compound & space group & system & theory & result \\
\hline
CaEu2Zn & P4/mmm & (301) surface & an ML model of the study of adsorption in HSE06+D4 (starting from r²SCAN's structures) & COOH adsorption energy (HSE06+D4) -2.51 eV \\
ErIrSn(11$\bar{2}$1) & P$\bar{6}$2m, no. 189 & - & ML-RPBE & H adsorption energy (RPBE) -0.54 eV \\
YTi$_{2}$Ni$_{9}$(0001) & R$\bar{3}$m, no. 166 & - & ML-r2SCAN & ΔE_OH* (r2SCAN) -1.51 eV \\
ScAg$_{2}$Sb(102) & P4/mmm, no. 123 & - & ML-r2SCAN & energy of oxygen adsorption with the regularized-restored SCAN (r²SCAN) functional -1.70 eV \\
La$_{2}$Sc$_{2}$Bi$_{2}$P(114) & I4/mmm, no. 139 & - & an ML model of the study of adsorption in HSE06 (starting from r²SCAN+rVV10's structures) & HSE06-calculated hydrogen adsorption energy ΔE_H -0.96 eV \\
Rh$_{3}$AuAl$_{4}$(100) & P4/mmm, no. 123 & - & ML-RPBE & O adsorption energy (RPBE) -0.69 eV \\
Cr$_{16}$SiC$_{4}$(110) & C2/m, no. 12 & - & an ML model of the study of adsorption in HSE06+D4 (starting from r²SCAN's structures) & OH adsorption energy (HSE06+D4) -1.66 eV \\
WNi$_{12}$Zn$_{3}$(111) & P4/mmm, no. 123 & - & an ML model of the study of adsorption in HSE06+D4 (starting from r²SCAN's structures) & CO adsorption energy (HSE06+D4) -2.35 eV \\